Estimates, from a fitted model

For each compound: ML-estimated lattice parameter a [Å]; ML-estimated compression modulus [GPa]; ML-estimated heat of formation [eV/atom]; ML-estimated atomic volume [Å³]
hexagonal HfCu2 (P6/mmm), 4.036 134 -0.18 15.0
tetragonal LaCo1.23Ni0.75As2 (I4/mmm), 4.062 89 -0.8 17.3
cubic Gd4SnNi (F-43m), 9.97 53 -0.53 27
CeAl3As (I4mm), 4.475 75 -0.70 21
Nb2CO2 (P-3m1), 3.517 203 -1.9 11.6
Sr0.05Ca0.95F2 (Fm-3m), 5.709 82 -4.2 13.8
Sr8Ge5C4S16O8 (P42/mmc), 9.46 31.8 -1.6 22
hexagonal LiScNiP2O11 (P6_122), 8.44 56 -2.2 13.1
Ba3Ta2Cd0.8Ni0.2O9 (P-3m1), 5.785 139 -3.1 14.2
hexagonal CsClO7H6 (P6_3mc), 8.65 15.8 -0.8 12.5
tetragonal Pt5N3 (P4/mmm), 3.284 264 0.34 12.3
tetragonal CoCu2GeSe4 (I-4), 5.574 64 -0.32 21
cubic CeNi4As12 (Im-3), 8.53 111 -0.40 17.5
cubic CoP2.63As0.37 (Im-3), 7.93 159 -0.43 14.4
cubic Na3TiC3NO9 (P2_13), 9.09 43.2 -1.9 12.3
tetragonal Ce0.9Pr0.1Cu1.11As2 (P4/nmm), 4.324 87 -0.9 19.9
BaTeAu (P63/mmc), 4.895 43.2 -1.2 32
hexagonal Zr4.75Ni0.25Ge3Ru0.5 (P6_3/mcm), 8.44 133 -0.9 18.6
tetragonal FeTl3 (P4_2/mnm), 7.69 50 0.17 24
cubic Cs2AsH6O6 (Ia-3), 10.24 20.9 -1.4 13.9
NdGe0.08B1.92Ru3 (P6/mmm), 5.709 212 -0.44 13.4
cubic AlNi3N (Pm-3m), 3.704 186 -0.46 10.5
tetragonal EuTa4 (I4/mmm), 4.756 104 0.07 22
trigonal LaMg0.8Al1.2Ge2 (P-3m1), 4.327 67 -0.58 22
rhombohedral FeSbO3 (R-3c), 6.065 115 -1.6 12.4
cubic TaGe0.8Sb0.2Os2 (Fm-3m), 6.56 279 -0.25 15.3
Ba3Sc4O9 (R3), 5.773 123 -3.6 14.7
hexagonal RuO6P4 (P-6m2), 8.29 30.0 -1.7 14.8
cubic CoRuFeAl (F-43m), 5.849 201 -0.33 12.6
hexagonal FePb1.4Sb0.6Zr6 (P-62m), 8.15 107 -0.44 21
cubic Li2CdSn (Fm-3m), 6.82 39.4 -0.36 18.5
Cu0.94Ni0.06 (Fm-3m), 6.214 144 0.01 11.7